Estimated by a model fitted to DFT

When Sc2C (0001)/Zr5Ge3 (10-10) is calculated with estimated r²SCAN+rVV10, the work of interfacial separation is 3.01 J/m2. When Fm-3m Cu(100) on P-31c Ti3O(0001) is calculated with estimated r²SCAN+rVV10, the work of interfacial separation is 4.27 J/m2. When Ni3N (0001)/TeO2 (100) is calculated with estimated r²SCAN+rVV10 (remark: this method failed a lab check: work of separation), the work of interfacial separation is 1.41 J/m2. We ran estimated r²SCAN+rVV10 on P-3m1 Sb2Te(0001) on P-3m1 ZrS2(0001) (remark: this method failed a lab check: work of separation) and found that its work of interfacial separation is 0.3 J/m2. When NbAu2 (10-10)/Cu6Sn5 (100) is calculated with estimated r²SCAN+rVV10, the work of interfacial separation is 3.2 J/m2. We ran estimated r²SCAN+rVV10 on RaF2 (111)/Si (111) and found that its work of interfacial separation is 1.45 J/m2. We ran estimated r²SCAN+rVV10 on YNi2 (111)/Au (111) and found that its work of interfacial separation is 3.17 J/m2. When P21212 Pd7Se4(010) on P4/nmm CuMnAs(001) is calculated with estimated r²SCAN+rVV10, the work of interfacial separation is 2.66 J/m2. When TiSi (210) (FeB structure) covered by Tl (0001) is calculated with estimated r²SCAN+rVV10 (remark: this method has passed no lab check, and failed one on pairs that react), the work of separation (WoS) is 1.18 J/m2. When Pnma PtSi(011) on Pbcm PbO(100) is calculated with estimated r²SCAN+rVV10 (remark: this method failed a lab check: work of separation), the work of interfacial separation is 0.49 J/m2. We ran estimated r²SCAN+rVV10 on CoAl(110) on ZrSi(210) (FeB structure) (remark: this method has passed no lab check, and failed one on pairs that react) and found that its work of separation (WoS) is 3.16 J/m2. When As2S3 (010)/ilmenite-type CaSnO3 (10-14) is calculated with estimated r²SCAN+rVV10, the work of interfacial separation is 0.52 J/m2. When LaAsTe (001)/Cu2ZnSnSe4 (100) is calculated with estimated r²SCAN+rVV10, the work of interfacial separation is 1.04 J/m2. We ran estimated r²SCAN+rVV10 on Pnma CaH2(100) on Fm-3m Rb2SnCl6(100) and found that its work of interfacial separation is 0.25 J/m2. When Al (111)/Sr (10-10) is calculated with estimated r²SCAN+rVV10, the work of interfacial separation is 1.44 J/m2. When GaPO4 (10-10)/hexagonal MoS2 (0001) is calculated with estimated r²SCAN+rVV10, the work of interfacial separation is 0.21 J/m2.